Estimates, from a fitted model

For each compound: ML-estimated refractive index; ML-estimated heat conductivity [W/m·K]; ML-estimated volume per atom [Å^3]; ML-estimated melting point [K]; ML-estimated rigidity modulus [GPa]
Ge3Bi4Ir3O18: 2.32 3.13 12.68 1304 56
Hf$_{0.3}$Zr$_{0.7}$O$_{2}$: 2.17 4.87 11.59 2763 98
Nb$_{0.3}$Ta$_{0.7}$BO$_{4}$ (I4$_{1}$/amd): 2.22 14.0 8.94 1842 157
ordered Ba$_{0.8}$Ca$_{0.2}$O: 1.94 1.45 19.64 2094 40.3
Cd(BH3)2Cl2: 1.66 1.13 13.46 426 6.3
K$_{3}$CaBrN$_{2}$O$_{6}$: 1.54 1.09 18.06 848 12.3
Eu$_{4}$TiO$_{8}$: 2.16 2.94 13.80 2286 68
Rb$_{5}$Sb$_{2}$C$_{3}$N$_{3}$O$_{7}$: 1.68 0.94 18.97 828 10.9